Properties predicted by machine learning for known or invented materials (not calculations):

NaEuH3 (Pm-3m); ML-r2SCAN; normalized volume derivative of the magnetic moment, (V/M)(dM/dV) 0.00
Bi2Cu2HfO4Se2 (I4/mmm, No. 139); ML-r2SCAN + spin-orbit coupling; linear spin-splitting coefficient for holes 0.0000 eV Å